A fitted model's guesses for real and hypothetical materials (not calculations)

With ML-r2SCAN, we obtain for BaCu2PGa (space group Pmmm) a predicted band gap of 0.00 eV.
With ML-r2SCAN, we obtain for GaCd (space group Pm-3m) a predicted band gap of 0.00 eV.